Estimates for ideal, clean interfaces

VN(100) covered by ThGe(100) by ML-estimated r²SCAN+rVV10 => work of separation 1.69 J m⁻²
NaNO₃(10-14) covered by Ni₂Ge(001) by ML-estimated r²SCAN+rVV10 (remark: this method failed a lab check: work of separation) => work of separation 0.83 J m⁻²
Ba₂HfS₄(001) covered by ferroelectric orthorhombic HfO₂(110) by ML-estimated r²SCAN+rVV10 => work of separation 1.43 J m⁻²
P4/mmm FePt(100) on Fm-3m Rh(100) by ML-estimated r²SCAN+rVV10 => work of separation 5.14 J m⁻²
Pm-3m LaCd(100) on I4/mcm Co2B(101) by ML-estimated r²SCAN+rVV10 => work of separation 3.65 J m⁻²
Co(0001) on WSi-terminated W5Si3-structured W₅Si₃(110) by ML-estimated r²SCAN+rVV10 (remark: this method has passed no lab check, and failed one on pairs that react) => work of separation 4.64 J m⁻²
LiZn(111) covered by InTe(111) by ML-estimated r²SCAN+rVV10 => work of separation 1.4 J m⁻²
PbI₂(0001) covered by BeS(111)A by ML-estimated r²SCAN+rVV10 => work of separation 0.25 J m⁻²
La(001) on monoclinic tungsten trioxide-structured WO₃(−101) by ML-estimated r²SCAN+rVV10 (remark: this method failed a lab check: a work of adhesion's change between two substrates) => work of separation 2.16 J m⁻²
R-3m KLaO2(10-14) on Fm-3m ZrO2(111) by ML-estimated r²SCAN+rVV10 => work of separation 0.61 J m⁻²
R-3m PtTe(0001) on Amm2 La4O4Se3(100) by ML-estimated r²SCAN+rVV10 (remark: this method failed a lab check: work of separation) => work of separation 0.41 J m⁻²
Ag₂SiO₃(010) covered by TaAs₂(10-1) by ML-estimated r²SCAN+rVV10 (remark: this method failed a lab check: work of separation) => work of separation 1.31 J m⁻²
Pm-3n V3Sn(100) on P63/mmc Lu(10-10) by ML-estimated r²SCAN+rVV10 => work of separation 3.17 J m⁻²
CoAl(110) on orthorhombic perovskite-structured SrSnO₃(001) by ML-estimated r²SCAN+rVV10 (remark: this method failed a lab check: a work of adhesion's change between two substrates) => work of separation 2.42 J m⁻²
P6422 TaSi2(0001) on Fd-3m LaPt2(111) by ML-estimated r²SCAN+rVV10 => work of separation 3.28 J m⁻²
InNbO₄(110) covered by CaPtO₃(110) by ML-estimated r²SCAN+rVV10 => work of separation 2.8 J m⁻²
Sr₃V₂O₈(0001) covered by MgAl₂O₄(111) by ML-estimated r²SCAN+rVV10 => work of separation 2.8 J m⁻²
hexagonal Co(0001) covered by ZrIr₃(100) by ML-estimated r²SCAN+rVV10 => work of separation 4.61 J m⁻²
RuO₂(110) covered by NbB(010) by ML-estimated r²SCAN+rVV10 => work of separation 4.96 J m⁻²
VTc(100) covered by W₂C(101) by ML-estimated r²SCAN+rVV10 => work of separation 6.33 J m⁻²
SrPd₅(10-10) covered by Sb₂Te(0001) by ML-estimated r²SCAN+rVV10 => work of separation 2.42 J m⁻²
Im-3m Na(100) on Pnnm FeAs2(101) by ML-estimated r²SCAN+rVV10 (remark: this method failed a lab check: work of separation) => work of separation 1.2 J m⁻²
SnO₂(110) covered by ScAuSn(100) by ML-estimated r²SCAN+rVV10 => work of separation 1.87 J m⁻²
ZnSe(100) covered by Co₃O₄(100) by ML-estimated r²SCAN+rVV10 => work of separation 1.73 J m⁻²
TmIn₃(111) covered by IrO₂(101) by ML-estimated r²SCAN+rVV10 => work of separation 2.83 J m⁻²
InSe(0001) (P6₃/mmc) covered by LuIr₂(111) by ML-estimated r²SCAN+rVV10 (remark: this method failed a lab check: work of separation) => work of separation 1.62 J m⁻²
AlP(100) covered by KNbO₃(100) by ML-estimated r²SCAN+rVV10 => work of separation 1.13 J m⁻²
NiSb(10-11) covered by Ti(0001) by ML-estimated r²SCAN+rVV10 => work of separation 3.67 J m⁻²
Ti₃InN(100) covered by Sr(10-11) by ML-estimated r²SCAN+rVV10 => work of separation 1.44 J m⁻²
I-42m V3S(110) on Fm-3m TbTe(100) by ML-estimated r²SCAN+rVV10 => work of separation 1.6 J m⁻²
GaAs(110) covered by YPtSb(110) by ML-estimated r²SCAN+rVV10 => work of separation 1.15 J m⁻²
Sb₂Te(0001) covered by Y₂C(0001) by ML-estimated r²SCAN+rVV10 => work of separation 1.99 J m⁻²